crystal & symmetry & case & functional & remark & result \\
\hline
CaAlO(BO₃) & Ccc2 & Li replacing Ca & ML-DD-RSH-CAM & further charges may be stable & acceptor level (0/1-) above Ev 3.48 eV \\
Li₃TaTe₄ & P4̄3m & Co replacing Li & ML-r²SCAN+rVV10 with HSE06 band edges & further charges may be stable & donor level (1+/0) above Ev 0.77 eV \\
1L InSe supported on Fe(110) & - & - & ML-r²SCAN+rVV10 with HSE06 band edges & this method failed a lab check & φBn 0.65 eV \\
Ca5In4Ge & P4/mmm & - & ML-DFT (r2SCAN) & - & bulk modulus B0 39.4 GPa \\
K4(S2)(CO3) & R-3c & - & ML-DFT (r2SCAN) & - & total (electronic + ionic) dielectric constant 5.89 \\
amorphous Ge33As21Te46 & - & - & an ML model of a learned potential & - & specific mass 5.19 g/cc \\
CuGaS₂(110)/TaON(111) stack & - & - & ML-r²SCAN+rVV10 & this method failed a lab check & interfacial work of separation 0.92 J m⁻² \\
SrAl₄O₇(100)/Bi₂O₂Se(112) stack, fit 2 & - & - & ML-r²SCAN+rVV10 & this method failed a lab check & interfacial work of separation 0.92 J m⁻² \\
non-crystalline Ti-Si-O-N (cation ratio Ti:Si = 65:35, N/(N+O) = 0.14) & - & - & ML-hybrid DFT (HSE06) & a learned potential made the glass & estimated band gap Eg including band-tail states 3.28 eV \\
Zn₂VN₃ & Cmc2₁ & Co replacing vanadium & ML-r²SCAN with HSE06 band edges & further charges may be stable & acceptor level (0/1-) above Ev 1.36 eV \\
CeIr₃Al₂(110) slab & Cmm2 & - & ML-DFT (r2SCAN) & - & H₂O adsorption energy using the regularized-restored SCAN (r²SCAN) functional -0.87 eV \\
ReIr₃(101̄3) slab & P6₃/mmc & - & ML-DFT (r2SCAN) & - & vacuum work function 5.21 eV \\